Crystal; Symmetry; Functional; Remark; Result
Ba2MnTe3; Cc; ML-r2SCAN+rVV10; -; effective mass of holes 2.77 mₑ
Nb5Te4 deposited on GaN(000-1); -; ML-r2SCAN with HSE06 band edges; this method failed a lab check; n-type barrier height 1.10 eV
tetragonal La2Si2O7; No. 92; ML-DFT-r2SCAN; -; bulk modulus B_0 118 GPa
melt-quenched amorphous Nb0.79La0.21O2.29; -; ML-r2SCAN+rVV10; a learned potential made the glass; energy of formation -3.06 eV per atom